1. In0.5Ga0.5As/Al0.75Ga0.25As on AlP(001): ML-HSE06 with spin–orbit coupling (remark: this method failed a lab check) hole barrier from the first layer into the second 0.64 eV
2. AlN/In0.1875Ga0.8125N on AlN(10−10): ML-HSE06 with spin–orbit coupling (remark: this method failed a lab check) hole barrier from the first layer into the second -1.13 eV
3. interface of In₀.₁₈₇₅Al₀.₅₆₂₅Ga₀.₂₅Sb with ZnSe, (001) orientation, at the in-plane lattice constant of GaAs₀.₀₆₂₅Sb₀.₉₃₇₅: ML-HSE06 with spin–orbit coupling (remark: this method failed a lab check) hole barrier from the first layer into the second 1.10 eV
4. interface of MgS₀.₃₇₅Te₀.₆₂₅ with Hg₀.₃₇₅Cd₀.₆₂₅S₀.₃₁₂₅Te₀.₆₈₇₅, (001) orientation, at the in-plane lattice constant of CdTe: ML-HSE06 with spin–orbit coupling (remark: this method failed a lab check) hole barrier from the first layer into the second -0.59 eV
5. interface of GaP₀.₁₈₇₅Sb₀.₈₁₂₅ with AlP₀.₃₇₅Sb₀.₆₂₅, (110) orientation, at the in-plane lattice constant of GaAs: ML-HSE06 with spin–orbit coupling (remark: this method failed a lab check) hole barrier from the first layer into the second 0.67 eV
6. interface of Zn₀.₁₈₇₅Cd₀.₈₁₂₅Se with Al₀.₄₃₇₅Ga₀.₅₆₂₅As₀.₂₅Sb₀.₇₅, (001) orientation, at the in-plane lattice constant of In₀.₁₈₇₅Al₀.₈₁₂₅Sb: ML-HSE06 with spin–orbit coupling (remark: this method failed a lab check) hole barrier from the first layer into the second -1.14 eV
7. interface of Al₀.₀₆₂₅Ga₀.₉₃₇₅As₀.₄₃₇₅Sb₀.₅₆₂₅ with In₀.₃₇₅Al₀.₆₂₅As₀.₉₃₇₅Sb₀.₀₆₂₅, (001) orientation, at the in-plane lattice constant of Al₀.₁₂₅Ga₀.₈₇₅P: ML-HSE06 with spin–orbit coupling (remark: this method failed a lab check) hole barrier from the first layer into the second 0.78 eV
8. interface of InAs with Zn₀.₈₁₂₅Mg₀.₁₈₇₅S₀.₂₅Se₀.₇₅, (001) orientation, at the in-plane lattice constant of GaSb: ML-HSE06 with spin–orbit coupling (remark: this method failed a lab check) hole barrier from the first layer into the second 0.75 eV
9. interface of Zn₀.₅₆₂₅Cd₀.₀₆₂₅Mg₀.₃₇₅S₀.₁₂₅Te₀.₈₇₅ with Al₀.₅Ga₀.₅Sb, (110) orientation, at the in-plane lattice constant of GaSb: ML-HSE06 with spin–orbit coupling (remark: this method failed a lab check) hole barrier from the first layer into the second -1.00 eV
10. interface of AlAs₀.₃₁₂₅Sb₀.₆₈₇₅ with AlAs, (001) orientation, at the in-plane lattice constant of GaSb: ML-HSE06 with spin–orbit coupling (remark: this method failed a lab check) hole barrier from the first layer into the second 0.30 eV
11. interface of In₀.₃₇₅Ga₀.₆₂₅As with Al₀.₈₇₅Ga₀.₁₂₅As, (001) orientation, at the in-plane lattice constant of GaP: ML-HSE06 with spin–orbit coupling (remark: this method failed a lab check) hole barrier from the first layer into the second 0.68 eV
12. interface of In₀.₂₅Ga₀.₇₅As₀.₃₇₅Sb₀.₆₂₅ with InAs₀.₉₃₇₅P₀.₀₆₂₅, (001) orientation, at the in-plane lattice constant of In₀.₇₅Al₀.₂₅As: ML-HSE06 with spin–orbit coupling (remark: this method failed a lab check) hole barrier from the first layer into the second 0.47 eV
13. Si0.1875Ge0.8125/Si0.625Ge0.375 on Ge(001): ML-HSE06 with spin–orbit coupling (remark: this method failed a lab check) hole barrier from the first layer into the second 0.23 eV
14. interface of In₀.₆₂₅Ga₀.₃₇₅As₀.₉₃₇₅P₀.₀₆₂₅ with In₀.₁₈₇₅Al₀.₁₈₇₅Ga₀.₆₂₅As₀.₄₃₇₅P₀.₅₆₂₅, (001) orientation, at the in-plane lattice constant of In₀.₂₅Ga₀.₇₅As: ML-HSE06 with spin–orbit coupling (remark: this method failed a lab check) hole barrier from the first layer into the second 0.32 eV
15. interface of GaAs with In₀.₅Al₀.₅P, (110) orientation, at the in-plane lattice constant of Si₀.₇₅Ge₀.₂₅: ML-HSE06 with spin–orbit coupling (remark: this method failed a lab check) hole barrier from the first layer into the second 0.78 eV
16. In0.3125Ga0.6875P/Al0.375Ga0.625P on GaAs(001): ML-HSE06 with spin–orbit coupling (remark: this method failed a lab check) hole barrier from the first layer into the second 0.10 eV
17. interface of Hg₀.₃₇₅Mg₀.₆₂₅Te with In₀.₈₁₂₅Al₀.₁₈₇₅Sb, (001) orientation, at the in-plane lattice constant of CdTe: ML-HSE06 with spin–orbit coupling (remark: this method failed a lab check) hole barrier from the first layer into the second -0.78 eV
18. interface of CdTe with Cd₀.₂₅Mg₀.₇₅Te, (001) orientation, at the in-plane lattice constant of Cd₀.₃₁₂₅Mg₀.₆₈₇₅S₀.₁₈₇₅Te₀.₈₁₂₅: ML-HSE06 with spin–orbit coupling (remark: this method failed a lab check) hole barrier from the first layer into the second 0.57 eV
19. interface of In₀.₃₁₂₅Ga₀.₆₈₇₅N with In₀.₂₅Al₀.₄₃₇₅Ga₀.₃₁₂₅N, (0001) orientation, at the in-plane lattice constant of GaN: ML-HSE06 with spin–orbit coupling (remark: this method failed a lab check) hole barrier from the first layer into the second 0.36 eV
20. In0.3125Ga0.6875Sb/In0.25Al0.75As0.375Sb0.625 on In0.375Al0.625As(001): ML-HSE06 with spin–orbit coupling (remark: this method failed a lab check) hole barrier from the first layer into the second 0.70 eV
21. interface of GaAs₀.₅₆₂₅P₀.₄₃₇₅ with In₀.₂₅Al₀.₇₅As₀.₃₇₅P₀.₆₂₅, (001) orientation, at the in-plane lattice constant of GaAs₀.₉₃₇₅Sb₀.₀₆₂₅: ML-HSE06 with spin–orbit coupling (remark: this method failed a lab check) hole barrier from the first layer into the second 0.55 eV
22. In0.25Ga0.75As/AlAs0.75Sb0.25 on InP(110): ML-HSE06 with spin–orbit coupling (remark: this method failed a lab check) hole barrier from the first layer into the second 0.24 eV
23. interface of In₀.₀₆₂₅Al₀.₄₃₇₅Ga₀.₅N with In₀.₃₇₅Ga₀.₆₂₅N, (0001) orientation, at the in-plane lattice constant of InN: ML-HSE06 with spin–orbit coupling (remark: this method failed a lab check) hole barrier from the first layer into the second -0.25 eV
24. InAs/Al0.875Ga0.125As on GaAs(001): ML-HSE06 with spin–orbit coupling (remark: this method failed a lab check) hole barrier from the first layer into the second 0.82 eV